# ML estimates for known or invented materials (not calculations)

At the ML-r2SCAN+rVV10 level, BL Ta4Mn2PdTe12 (remark: this method failed a lab check) shows a work of adhesion of 0.34 J/m2.

At the ML-r2SCAN+rVV10 level, bilayer Mo3Te4 (remark: this method failed a lab check) shows a work of adhesion of 0.35 J/m2.